A machine-learned model estimated all of the following values to approximate the stated functional; they are not calculations or measurements. Some random noise has been added.

At the ML-estimated HSE level, the binding energy E_b (neutral pair from neutral constituents, energy cost of separating the pair) for interstitial Ti next to interstitial W in Cu2O (Pn-3m) is 1.9 eV.
For Ti(0001) in contact with HfC(001) across an interface containing chromium impurities at 7.5e14 cm⁻² (remark: not checked against measurements), ML-estimated r²SCAN gives the impurity-modified work of separation as 4.2 J/m².
If you need the binding energy of the complex (neutral pair from neutral constituents, positive means attraction) for the S–F complex (S(Si)–F(Si)) in zincblende Si₀.₅Ge₀.₅ (F-43m, an ordered alloy), ML-estimated HSE gives about 1.19 eV.
The entry for F on Si's site next to interstitial Ru in zinc-blende SiGe (F-43m, an ordered alloy) records the ML-estimated HSE binding energy (positive if they attract) (between neutral defects) as 2.3 eV.
The segregation energy per dopant atom obtained with ML-estimated r²SCAN for aluminum occupying one Si site at the boundary between SiGe(110) and a film of Hf5Si3 (Mn5Si3 type) (remark: an idealized interface) is about -0.6 eV.
If you need the pair dissociation energy (energy needed to split the neutral pair into isolated neutral defects) for an extra scandium atom on the monolayer next to one tungsten atom in place of a host Mo atom in ML MoS2, ML-estimated HSE gives 1.70 eV.
In the ML-estimated HSE description of an interstitial ruthenium atom next to an interstitial hafnium atom (Ru_i–Hf_i) in zinc blende cadmium telluride, the E_bind (positive = bound) for neutral pair from neutral constituents is 2.93 eV.
The ML-estimated r²SCAN segregation energy (energy change on moving the dopant from inside the semiconductor to its most stable interface site) for interstitial copper at the interface that Ge(110) forms with Be (remark: an idealized interface) is -1.7 eV.
The table lists the ML-estimated r²SCAN dopant segregation energy (best interface site relative to the semiconductor interior, negative if the interface is preferred) for zinc on the Si sublattice at the plane of contact between Li and Si(111) (remark: an idealized interface) as -1.41 eV.
Modelling an overlayer of Pt(111) on SnO2(110) with 1.2e15 atoms/cm² of hydrogen at the buried interface (remark: not checked against measurements) with ML-estimated r²SCAN, one finds that the relaxed work of separation (cost per unit area of detaching the film, with the impurity on the more favourable face) is 0.2 J/m².
The predicted binding energy (positive if they attract) (between neutral defects) for As on Si's site next to Re on Ge's site in zinc-blende SiGe (F-43m, an ordered alloy), using ML-estimated HSE, is 1.5 eV.
Turning to an interface holding 7.7e14 boron atoms per square centimetre between Ce(001) and Ta2C(01-11) (remark: not checked against measurements), the ML-estimated r²SCAN relaxed work of separation (impurity left on the energetically preferred surface) amounts to about 3.24 J/m².
